ML estimates for possibly hypothetical materials (not calculations).

Task: estimate the ML-r²SCAN result for OsAl2MgYb [Cmcm].
Answer: bulk elastic modulus 85 GPa